Rough figures, taken from calculations and perturbed at random

Al2O3, interstitial Cl atom with charge -1, θ-phase by approximate r2SCAN -> migration energy (along [0 1 0]) 0.41 eV
TiO2 in P42/mnm, Cl on O moving with a neighbouring V_O with charge +3, rutile by approximate r2SCAN -> migration barrier (in all three dimensions) 2.36 eV
BN in F-43m, Ru in interstitial configuration in charge state +2, zinc-blende by approximate r2SCAN -> migration enthalpy (in all three dimensions) 3.56 eV
rutile SnO2, diffusing Ag interstitials in charge state +1 by approximate r2SCAN -> migration barrier (along [0 0 1]) 0.23 eV